Estimates, from a fitted model

For each compound: ML-estimated melting point [K]; ML-estimated formation energy [eV/at.]; ML-estimated Debye temperature θ_D [K]
rubidium hafnium oxide Rb8HfO6: 1126 -1.9 207
cerium tungsten oxide Ce3W2O12: 1884 -3.0 378
Al-La compound Al2La3: 1225 -0.42 209
potassium scandium iodide K3ScI6: 852 -1.6 125
YIr5: 2434 -0.27 296
bismuth telluride Bi4Te: 679 -0.08 133
Ba2La2MgO6: 2033 -3.4 356
Rh0.134V0.536Se2: 913 -0.53 181
YTaIr3C9O13: 1051 -1.3 257
ScBr3 (scandium tribromide): 1009 -2.0 165
Ni-Pb compound NiPb (Pm-3m): 1067 -0.01 201
CdBrCl: 816 -1.2 163
Cu4Ag6Ge5Te6Se24: 769 -0.18 188
Rb3CdF5: 1059 -2.8 229
NaGeNbO: 1432 -1.4 347
rubidium samarium bromide Rb3SmBr6: 1002 -2.1 125
Ba-Al compound Ba5Al3: 916 -0.19 150
ClBr: 219 -0.12 128
Fe2Ag10Sb4S13: 869 -0.26 169
Ce-Mn compound CeMn3: 1310 -0.16 270
S2I: 445 0.01 141
HoAs2Rh2: 1758 -0.9 295
ZrSe: 2230 -1.5 354
Eu-Bi compound EuBi: 1506 -1.1 147
Cd2GeSe4: 1126 -0.56 193
Pr-Sn compound PrSn2: 1425 -0.73 221
ScPt2: 2149 -1.0 294
Rb3PrBr6: 975 -2.1 126
ZrBr4: 593 -1.6 127
Fe0.94Se0.1O0.9: 1521 -1.4 425
CaYb5Zn3BiAu: 1107 -0.59 184
ScRuGa2: 1530 -0.64 331